Estimated by a model fitted to DFT

estimated HSE06 hybrid DFT gives Sc on Zn's site next to Sr on Ga's site in InGaZnO4 (space group P2/m) (an ordered alloy) (remark: shallow levels aren't counted) a transition level above valence band (+1/0) of 0.43 eV.
ML-estimated HSE06 hybrid DFT gives a manganese atom occupying an aluminum lattice site next to a manganese atom occupying an aluminum lattice site in aluminum nitride (remark: shallow levels aren't counted) a transition level above valence band (0/-1) of 2.37 eV.
ML-HSE06 hybrid DFT gives Sr on Ga's site next to a vacancy of O in β-Ga2O3 (space group C2/m) (remark: shallow levels aren't counted) a transition level above valence band (+1/-1) of 3.37 eV.
ML-predicted HSE06 hybrid DFT gives Li on B's site next to interstitial O in h-BN (space group P63/mmc) (remark: shallow levels aren't counted) a transition level above valence band (0/-1) of 2 eV.
estimated HSE06 hybrid DFT gives Al on C's site next to In on C's site in C (space group Fd-3m) (remark: shallow levels aren't counted) a transition level above valence band (+1/0) of 0.79 eV.
estimated HSE06 hybrid DFT gives copper at an interstitial site next to copper at an interstitial site in low quartz (silica) (remark: shallow levels aren't counted) a transition level above valence band (0/-2) of 7.12 eV.
estimated HSE06 hybrid DFT gives interstitial F next to interstitial Mn in zinc-blende SiGe (space group F-43m) (an ordered alloy) (remark: shallow levels aren't counted) a transition level above valence band (+1/0) of 0.5 eV.
ML-predicted HSE06 hybrid DFT predicts that an indium atom occupying a zirconium lattice site next to copper at an interstitial site in monoclinic zirconium dioxide (space group #14) (remark: shallow levels aren't counted) has a transition level above valence band (+1/0) of 2.67 eV.